Machine-learning estimates, not calculations

With ML-estimated r²SCAN+rVV10, we obtain for orthorhombic Y3GaO6(110) covered by cubic AlP(100) a work per unit area to separate the interface into two free surfaces of 1.57 J/m2.
With ML-estimated r²SCAN+rVV10, we obtain for tetragonal InGaP2(112) [zincblende (110)] covered by cubic MgAu(110) (remark: this method failed a lab check: work of separation) a work per unit area to separate the interface into two free surfaces of 1.28 J/m2.
With ML-estimated r²SCAN+rVV10, we obtain for orthorhombic TcP3(100) covered by tetragonal FeNi(101) (remark: this method failed a lab check: work of separation) a work per unit area to separate the interface into two free surfaces of 3.08 J/m2.
With ML-estimated r²SCAN+rVV10, we obtain for bcc Cs(110) covered by bcc Cr(100) a work per unit area to separate the interface into two free surfaces of 0.58 J/m2.
Calculations on tetragonal AgYTe2(100) covered by orthorhombic Mo2C(101) with ML-estimated r²SCAN+rVV10 (remark: this method failed a lab check: work of separation) yield a work per unit area to separate the interface into two free surfaces of 1.95 J/m2.
Calculations on cubic ZnS(111)B covered by rutile IrO2(100) with ML-estimated r²SCAN+rVV10 (remark: this method failed a lab check: work of separation) yield a work per unit area to separate the interface into two free surfaces of 0.69 J/m2.
Calculations on Fm-3m Pd(110) on R-3m TlBiS2(01-12) with ML-estimated r²SCAN+rVV10 (remark: this method failed a lab check: work of separation) yield a work per unit area to separate the interface into two free surfaces of 2.3 J/m2.
With ML-estimated r²SCAN+rVV10, we obtain for Ag(111) on NaCl(110) (rock salt structure) (remark: this method failed a lab check: a work of adhesion's change between two substrates) a reversible work per unit area to separate the interface into two free surfaces of 0.47 J/m2.
Calculations on tetragonal Cu2HgSiTe4(001) covered by C15 YNi2(111) with ML-estimated r²SCAN+rVV10 (remark: this method failed a lab check: work of separation) yield a work per unit area to separate the interface into two free surfaces of 2.57 J/m2.
Calculations on monoclinic ScTaO4(110) covered by orthorhombic Gd3NbO7(100) with ML-estimated r²SCAN+rVV10 yield a work per unit area to separate the interface into two free surfaces of 2.11 J/m2.
With ML-estimated r²SCAN+rVV10, we obtain for cubic Ir(110) covered by cubic ScSe(100) a work per unit area to separate the interface into two free surfaces of 3.42 J/m2.
With ML-estimated r²SCAN+rVV10, we obtain for the interface between Ba(110) and rhombohedral perovskite-type LaAlO3(10−14) (remark: this method failed a lab check: a work of adhesion's change between two substrates) a reversible work per unit area to separate the interface into two free surfaces of 0.98 J/m2.